Estimates from a network trained on simulations (not first-principles results):

Calculations on Sr4MnCu7Ag4 [R3m] with ML-r²SCAN yield a modulus of rigidity (G) of 23 GPa.
With ML-r²SCAN+rVV10, we obtain for CuAu (101)/TiC (110) (rock salt type) (remark: this method failed a lab check) a work of separation of 3.1 J/m².
Calculations on fcc Ni (100) on top of spinel Co3O4 (100), coincidence cell 2 with ML-r²SCAN+rVV10 with HSE06 band edges (remark: this method failed a lab check) yield a Schottky barrier height for electrons of 1.5 eV.
Calculations on amorphous As80Mg10Ta10 oxynitride with 17% N with an ML model of a learned potential yield a density (d) of 4.3 g/cc.
Calculations on Y5Al3Te4H8C16Se16 [P-1] with ML-r²SCAN+rVV10 yield a me* of 1.2 m0.
With ML-r²SCAN+U, we obtain for NpWBr6 [P4] (remark: without LO-TO splitting) a maximum zone-center phonon frequency (no LO-TO splitting) of 219 cm^-1.
Calculations on RuPdAl2 [Pbam] with ML-r²SCAN (remark: without LO-TO splitting) yield a maximum zone-center phonon frequency (no LO-TO splitting) of 372 cm^-1.
With ML-r²SCAN, we obtain for the (110) face of Tl2HgSnS4 [I-42m] a surface energy of 0.2 J/m².
Calculations on Be8Cd12S15O5 [P-6] with ML-r²SCAN+U yield a modulus of rigidity (G) of 29 GPa.
With ML-r²SCAN+rVV10, we obtain for Ba2Sr3I5F5 [P21] (evaluated at temperature T = 300 K) an isotope-pure lattice thermal conductivity (LTC) of 0.7 W/m·K.
Calculations on the SrGeO3/LaLu0.25Al0.75O3 interface, strained to SrGeO3 (001) with an ML model of a dielectric-dependent hybrid + spin-orbit coupling (remark: this method failed a lab check) yield a band offset CBM(LaAl0.75Lu0.25O3) − CBM(SrGeO3) of 3.5 eV.
Calculations on amorphous GeO on 4H-SiC with ML-r²SCAN with hybrid band edges (remark: a learned potential made the glass; this method failed a lab check) yield a conduction band offset (CBO, GeO relative to 4H-SiC) of 0.5 eV.